Cd₃Te₂Br₂ (#137) was studied in ML-r2SCAN+rVV10, where its hole mass (in the ab plane) equals 0.74 m_e. Within ML-r2SCAN+rVV10, Ca4CeS6 (R-3c) is found to have a hole mass (in the ab plane) of 2.25 m_e. Na₂CaCdAs₂ (#115) was studied in ML-r2SCAN+rVV10, where its hole mass (in the ab plane) equals 0.61 m_e. Within ML-r2SCAN+rVV10, MgZnSn2As4 (I-4) is found to have a hole mass (in the ab plane) of 0.41 m_e. Eu₃VCl₈ (#166) was studied in ML-r2SCAN+U+rVV10, where its hole mass (in the ab plane) equals 34 m_e. Within ML-r2SCAN+U, Mg6BiFe(BO3)6 (R-3) is found to have a hole mass (in the ab plane) of 5.8 m_e. Ge2BiNbO6 (R-3) was studied in ML-r2SCAN, where its hole mass (in the ab plane) equals 0.73 m_e. Na₃H₆SeO₆Cl₃ (#167) was studied in ML-r2SCAN, where its hole mass (in the ab plane) equals 18.5 m_e.